# Machine-learning estimates for known or invented materials (not first-principles results)

Q: What does ML-r2SCAN give for Ga1 S6 Sc3 (Imm2)?
A: The heat of formation is -1.84 eV atom⁻¹.

Task: estimate the ML-r2SCAN result for Al16 Ru7 Sc6 (Fm-3m).
Answer: bulk modulus K 141 GPa

Q: What does ML-HSE06+SOC give for Ga0.25Al0.75As/In0.0625Al0.9375As0.5P0.5 on a (001) GaAs substrate (remark: this method failed a lab check)?
A: The conduction-band offset (In0.0625Al0.9375As0.5P0.5 minus Al0.75Ga0.25As) is -0.31 eV.

Task: estimate the ML model of a dielectric-dependent hybrid+SOC result for β-Ga1.5In0.5O3/β-AlGaO3 on a (010) β-Ga2O3 substrate (remark: this method failed a lab check).
Answer: valence-band offset (β-In0.5Ga1.5O3 minus β-AlGaO3) 0.04 eV

Task: estimate the ML-r2SCAN+rVV10 result for amorphous Hf57Lu43 oxynitride with 50% N (remark: a learned potential made the glass).
Answer: mass density ρ_m 9.88 g/cm^3

Q: What does ML-r2SCAN with HSE06 band edges give for the hydrogen interstitial (H_i) in ordered BeSe0.875S0.125 (P6_3/mmc) (in the growth that favours it most) (remark: further charges may be stable)?
A: The formation energy (E_F = E_g/2) is 2.01 eV.

Q: What does ML-r2SCAN+rVV10 with HSE06 band edges give for an orthorhombic CuTe(001)/cubic BaF2(111) Schottky contact, lattice match 2 (remark: this method failed a lab check)?
A: The n-type Schottky barrier is 4.59 eV.

Task: estimate the ML-HSE06 result for I6 Pb1 Sr2 (P-31m).
Answer: predicted electronic band gap 4.00 eV

Task: estimate the ML-r2SCAN result for the (105) surface of SrSn6As4 (I4/mmm).
Answer: work function φ 3.99 eV

Task: estimate the ML-r2SCAN+rVV10 result for Mn2Ge3S16 (C2/m).
Answer: hole effective mass 3.5 m₀

Task: estimate the ML-r2SCAN with HSE06 band edges result for interstitial W in Lu15RuW8O48 (P2) (in the growth that favours it most) (remark: further charges may be stable).
Answer: formation energy (E_F = E_g/2) 4.06 eV

Q: What does ML-r2SCAN give for the (100) surface of Mn3Zr9O23 (P1)?
A: The surface formation energy is 1.28 J/m2.

Q: What does ML-r2SCAN with hybrid band edges give for the Si/amorphous Hf0.6Nb0.4O2.2 interface (remark: a learned potential made the glass; this method failed a lab check)?
A: The CBO (Hf0.6Nb0.4O2.2 relative to Si) is 0.57 eV.

Task: estimate the ML-r2SCAN result for Ni13 Pd2 (P-1).
Answer: unscreened plasma frequency 5.51 eV

Task: estimate the ML-r2SCAN with HSE06 band edges result for a vacant barium site (Va_Ba) in Ba2 N3 Nb1 (C2/c) (in the growth that favours it most) (remark: further charges may be stable).
Answer: formation energy (E_F = E_g/2) 2.31 eV

Task: estimate the ML-HSE06 result for NpH2Br (Ccce).
Answer: predicted electronic band gap 2.79 eV